Estimates, from a fitted model

Columns: ML-estimated electrical resistivity [μΩ cm]; ML-estimated bulk modulus [GPa]
Eu0.95Ru0.8Ni3.2Sb12 | 141 80
Ru0.96Rh0.04 | 9.5 320
MnSb2 (Pnnm) | 116 52
Mo2AlC | 44.8 210
ZrEuSi (Pnma) | 197 60
Co3Te4 | 153 73
K2RbGe17 | 118 50
ErNi2N2C | 103 180